{"formula": "Co5TeO7", "sg": "P21", "xc": "ML-r²SCAN+U", "electron effective mass [m_e]": 4.8}
{"formula": "LaCeH2Te2", "sg": "P-6m2", "xc": "ML-r²SCAN", "electron effective mass [m_e]": 3.2}